Surrogate-model predictions

## Ba₃P₁₄(010)/GdVO₄(110)
surrogate r²SCAN+rVV10 results
interface separation energy: 0.66 J m-2

## Rh₂S₃(001)/Rb₂O(110)
surrogate r²SCAN+rVV10 results
interface separation energy: 1.39 J m-2

## Dy(101̄0)/Al(110)
surrogate r²SCAN+rVV10 results
interface separation energy: 2.48 J m-2

## monoclinic MoO₂(101̄)/SrPd₅(0001)
surrogate r²SCAN+rVV10 results
interface separation energy: 1.74 J m-2

## Co₂MnAl(100)/InSe(0001) (P6₃/mmc)
surrogate r²SCAN+rVV10 results
remark: this method failed a lab check: work of separation
interface separation energy: 1.28 J m-2

## Fm-3m Co2MnSn(100) on P-3m1 TiS2(0001)
surrogate r²SCAN+rVV10 results
remark: this method failed a lab check: work of separation
interface separation energy: 2.1 J m-2

## Rb₂S(111)/Ca₃SnO(110)
surrogate r²SCAN+rVV10 results
interface separation energy: 0.6 J m-2

## NbSi₂(101̄0)/YAg(100)
surrogate r²SCAN+rVV10 results
interface separation energy: 3.4 J m-2

## ZrSi₂(001)/SrAg₅(101̄0)
surrogate r²SCAN+rVV10 results
interface separation energy: 1.8 J m-2

## Sr-terminated SrMoO₃(001) (cubic perovskite structure)/Fe(110) interface
surrogate r²SCAN+rVV10 results
remark: this method has passed no lab check, and failed one on pairs that react
work of interfacial separation per unit area: 1.39 J m-2

## PrMg₂(100)/Ba₃P₄(110)
surrogate r²SCAN+rVV10 results
remark: this method failed a lab check: work of separation
interface separation energy: 1.5 J m-2

## P4/mcc TaTe4(100) on R-3m HgIn(10-14)
surrogate r²SCAN+rVV10 results
interface separation energy: 0.75 J m-2

## TiAl(001)/Ag₃PO₄(100)
surrogate r²SCAN+rVV10 results
remark: this method failed a lab check: work of separation
interface separation energy: 4.18 J m-2

## Pt₂Ge(101̄0)/TmAu(100)
surrogate r²SCAN+rVV10 results
interface separation energy: 4.12 J m-2

## ScNi₂(110)/Na₂Se(110)
surrogate r²SCAN+rVV10 results
remark: this method failed a lab check: work of separation
interface separation energy: 1.36 J m-2

## BaAg₅(101̄0)/V₂AlC(101̄0)
surrogate r²SCAN+rVV10 results
interface separation energy: 1.64 J m-2

## PtGe(001)/RuAl(110)
surrogate r²SCAN+rVV10 results
interface separation energy: 3.06 J m-2

## Mo₂B(211)/ZrB₂(101̄1)
surrogate r²SCAN+rVV10 results
interface separation energy: 4.38 J m-2

## Cr₃C₂(101)/Ni₃Sn₄(001)
surrogate r²SCAN+rVV10 results
interface separation energy: 3.16 J m-2

## Ni₃Se₂(101̄1)/Mo₃Si(100)
surrogate r²SCAN+rVV10 results
interface separation energy: 3.12 J m-2

## HfMo₂(100)/CoAsS(100)
surrogate r²SCAN+rVV10 results
remark: this method failed a lab check: work of separation
interface separation energy: 4.12 J m-2

## SrTiO₃(100)/SrSb₂O₆(101̄2)
surrogate r²SCAN+rVV10 results
interface separation energy: 1.35 J m-2

## Pm-3m PrMg(100) on I4/mcm TiSb2(110)
surrogate r²SCAN+rVV10 results
interface separation energy: 2.29 J m-2

## Co₂B(110)/Ti₃AlC(100)
surrogate r²SCAN+rVV10 results
interface separation energy: 4.42 J m-2